Surrogate-model predictions

| compound | space group | system | method | result |
|---|---|---|---|---|
| ZnSe | F-43m | Pd migration by the interstitial mechanism, zinc-blende, charge +1 | surrogate r2SCAN | energy barrier for diffusion (excluding formation) 0.27 eV |
| Al2O3 | R-3c | Sb_i in the +3 charge state, corundum | ML-estimated r2SCAN | hopping barrier for long-range diffusion 2.99 eV |
| Pt | - | Pt-site Cl with an adjacent Pt vacancy, fcc | ML-r2SCAN | migration barrier 0.74 eV |
| bcc Ta | - | Lu_Ta-V_Ta pair | estimated r2SCAN | long-range migration barrier 1.06 eV |
| GeO2 | P3121 | C migration by the vacancy mechanism, α-quartz, on O's site, paired with a vacancy of O, charge 0 | estimated r2SCAN | activation energy for migration 3.1 eV |
| HfSiO4 | I41/amd | vacancy-mediated S diffusion, zircon-type, on O's site, paired with a vacancy of O, charge -2 | ML-predicted HSE06 | migration barrier 4.57 eV |
| bixbyite Sc2O3 | - | diffusing Co interstitials in charge state 0 | surrogate HSE06 | energy barrier for diffusion (excluding formation) 0.88 eV |
| Ge | - | diffusing Ba interstitials in charge state +2, diamond-cubic | surrogate HSE06 | long-range migration barrier 1.41 eV |
| SiC | - | +1 state of In in interstitial configuration, 3C | ML-estimated r2SCAN | migration barrier 2.02 eV |
| rock-salt TiC | - | substitutional Br on the Ti sublattice diffusing with a Ti vacancy | ML-predicted r2SCAN | migration enthalpy 5.06 eV |
| In2O3 | Ia-3 | interstitial Sb diffusion, bixbyite, charge +1 | estimated r2SCAN | migration barrier 1.02 eV |
| SnO | - | In on interstitial sites in the +3 charge state, tetragonal | estimated HSE06 | hopping barrier for long-range diffusion 0.8 eV |
| BAs | F-43m | H in interstitial configuration in charge state -1, zinc-blende | ML-r2SCAN | rate-limiting migration barrier 1 eV |
| diamond | - | substitutional O on the C sublattice diffusing with a C vacancy in charge state -2 | surrogate r2SCAN | energy barrier for diffusion (excluding formation) 5.83 eV |
| ZrO2 | P21/c | -1 state of Al in interstitial configuration, monoclinic | estimated HSE06 | migration barrier 2.17 eV |
| TaC | - | vacancy-assisted S on Ta sites (with V_Ta), rock-salt | surrogate r2SCAN | long-range migration barrier 4.85 eV |
| polar orthorhombic HfO2 | - | interstitial Ti in the +3 charge state | ML-estimated r2SCAN | migration energy 2.79 eV |
| rock-salt MgO | - | substitutional Ge on the Mg sublattice diffusing with a Mg vacancy with charge -2 | surrogate HSE06 | diffusion barrier 2.29 eV |
| AlAs | F-43m | mobile interstitial Ga, q = +1, zinc-blende | ML-estimated HSE06 | activation energy for migration 1.23 eV |
| wurtzite ZnO | - | -1 state of Y on Zn moving with a neighbouring V_Zn | surrogate HSE06 | activation energy for migration 1.29 eV |
| Y2O3 | Ia-3 | Cl atom at an interstitial site carrying total charge -1, bixbyite | estimated r2SCAN | migration barrier 1.62 eV |
| MoS2 | P63/mmc | mobile interstitial In in charge state +3, bulk 2H | surrogate r2SCAN | energy barrier for diffusion (excluding formation) 1.33 eV |
| TiO2 | I41/amd | interstitial cobalt diffusion, anatase, charge +2 | ML-r2SCAN | migration barrier 0.74 eV |
| CdTe | F-43m | interstitial Co atom with charge +1, zinc-blende | estimated r2SCAN | migration barrier 0.48 eV |